{"formula": "As3 Bi6 Cd3 Nb1", "sg": "#4", "case": "(001) surface", "xc": "ML-r2SCAN+rVV10", "specific surface energy [J/m^2]": 0.4}
{"formula": "amorphous Ni50Ge30Se20", "xc": "ML-DFT-r2SCAN", "remark": "a learned potential made the glass", "zero-frequency dielectric constant": 17}
{"formula": "Tl in W at 600 K", "xc": "ML-DFT-r2SCAN", "Gibbs free energy of grain boundary segregation [eV]": -1.9}
{"formula": "Np(PO4)Cl", "sg": "C2/m", "case": "neutral O vacancy, O-rich", "xc": "ML-r2SCAN+U", "defect formation enthalpy ΔHf [eV]": 4.6}